GaAl3N4 (Cm), Si atom occupying a Ga lattice site (SiGa)
functional: ML-r²SCAN with HSE06 band edges
remark: further charges may be stable
transition level above valence band (+1/0): 4.88 eV

tetragonal dibarium magnesium disilicate, Al atom occupying a Mg lattice site (AlMg)
functional: ML-r²SCAN with HSE06 band edges
remark: further charges may be stable
transition level above valence band (+1/0): 5.95 eV

C16H6O8Pb2 (C2/m), Cl atom occupying an O lattice site (ClO)
functional: ML-DD-RSH-CAM
remark: further charges may be stable
transition level above valence band (+1/0): 2.73 eV

Al6InGaN8 (P2221), Fe atom occupying an In lattice site (FeIn)
functional: ML-r²SCAN with HSE06 band edges
remark: further charges may be stable
transition level above valence band (+1/0): 0.65 eV

elemental nitrogen (N) (Fd-3m), lattice vacancy (VN)
functional: ML-HSE
remark: further charges may be stable
transition level above valence band (+1/0): 2.20 eV

double perovskite Ca2GaNbO6, interstitial O (O_i)
functional: ML-HSE
remark: further charges may be stable
transition level above valence band (+1/0): 1.14 eV

La2Cu2O2PoS (P-1), O-site vacancy (VO)
functional: ML-r²SCAN with HSE06 band edges
remark: further charges may be stable
transition level above valence band (+1/0): 1.29 eV

Ba3P6O6N8 (P-3), Si on N's site
functional: ML-r²SCAN with HSE06 band edges
remark: further charges may be stable
transition level above valence band (+1/0): 2.35 eV

In2AsP (P-4m2), As on the In site (AsIn)
functional: ML-r²SCAN with HSE06 band edges
remark: further charges may be stable
transition level above valence band (+1/0): 0.73 eV

HgZn2Si8P2 (P-3m1), P-site vacancy (VP)
functional: ML-r²SCAN+rVV10 with HSE06 band edges
remark: further charges may be stable
transition level above valence band (+1/0): 0.24 eV

Ba2CaP2 (Ibam), Tm atom occupying a Ca lattice site (TmCa)
functional: ML-HSE
remark: further charges may be stable; 4f levels left out
transition level above valence band (+1/0): 1.55 eV

Zn3BeSe4 (P-43m), Al on Zn's site
functional: ML-r²SCAN with HSE06 band edges
remark: further charges may be stable
transition level above valence band (+1/0): 2.95 eV

Tl2TeS2 (Cc), Tl-site vacancy (VTl)
functional: ML-r²SCAN+rVV10 with HSE06 band edges
remark: further charges may be stable
transition level above valence band (+1/0): 0.28 eV

Ca6GaN5 (P63/mcm), Si on Ga's site
functional: ML-r²SCAN with HSE06 band edges
remark: further charges may be stable
transition level above valence band (+1/0): 1.61 eV

SrCa3Te4 (Pm-3m), Te on the Sr site (TeSr)
functional: ML-HSE
remark: further charges may be stable
transition level above valence band (+1/0): 0.43 eV

LiYS2 (P21), Zr atom occupying an Y lattice site (ZrY)
functional: ML-HSE
remark: further charges may be stable
transition level above valence band (+1/0): 2.45 eV